Crystal  Symmetry  Functional  Energy offset between the first and second valence bands [eV]
ScAl7N8  Pm  ML-r2SCAN  0.008
monoclinic CaCeThMgN4  C2/c, #15  ML-r2SCAN  0.019
tetragonal calcium tin telluride Ca3SnTe4  P4/mmm, #123  ML-r2SCAN+rVV10  1.539
orthorhombic N15H8F2O  Pmn2_1, #31  ML-r2SCAN+rVV10  0.001
triclinic Mn6H3ClF5N  P-1, #2  ML-r2SCAN+rVV10  0.103
CaZnUO5  C2/c  ML-r2SCAN  0.175
RaNa2Hf3MgSe9  P-1  ML-r2SCAN+rVV10  0.014
triclinic HgGeO3  P-1, #2  ML-r2SCAN  0.069
monoclinic cesium rubidium sodium bromide Cs3Rb2NaBr6  C2/m, #12  ML-r2SCAN+rVV10  0.001
RbZn4Sb3O12  R3  ML-r2SCAN  0.004
tetragonal cesium potassium tantalum selenide CsK2TaSe4  I-42m, #121  ML-r2SCAN+rVV10  0.003
orthorhombic In(SeO3)Br  Pbca, #61  ML-r2SCAN+rVV10  0.001
monoclinic sodium rubidium actinium chloride Na2RbAcCl6  C2/m, #12  ML-r2SCAN+rVV10  0.024
monoclinic V9Te3IBr2Cl18  C2/c, #15  ML-r2SCAN+rVV10  0.004
monoclinic Rb2Na2SiO4  C2/m, #12  ML-r2SCAN  0.035
LiKZrS3  P21/m  ML-r2SCAN  0.024
triclinic ordered SrSe1.5S0.5  P1, #1  ML-r2SCAN+rVV10  0.218
triclinic B19H15FeNO3  P-1, #2  ML-r2SCAN+rVV10  0.055
monoclinic La9H18ClVO2  P2_1, #4  ML-r2SCAN+rVV10  0.007
orthorhombic calcium niobium nitride Ca3NbN3  Cmcm, #63  ML-r2SCAN  0.014
monoclinic CH2BrF  P2_1, #4  ML-r2SCAN+rVV10  0.004
triclinic K3Ca2AcBiRh3O12  P-1, #2  ML-r2SCAN  0.024
orthorhombic francium silver barium bromide FrAgBaBr4  Cmmm, #65  ML-r2SCAN+rVV10  0.057
monoclinic Li5AtBr4  C2/m, #12  ML-r2SCAN+rVV10  0.154
orthorhombic Na2GeAs2  Ibam, #72  ML-r2SCAN+rVV10  0.401
rhombohedral Ba2AuO2Cl  R-3m, #166  ML-r2SCAN+rVV10  0.000
rhombohedral Sb2O2Se  R-3m, #166  ML-r2SCAN+rVV10  0.938
orthorhombic TcSi2CN3  Pnma, #62  ML-r2SCAN  0.006
monoclinic C10F9Bi  P2_1/c, #14  ML-r2SCAN+rVV10  0.012
monoclinic C10H10N4O3  C2, #5  ML-r2SCAN+rVV10  0.031
Rb2LiNbS4  P1  ML-r2SCAN+rVV10  0.027
MgGaVO4  Imma  ML-r2SCAN  0.007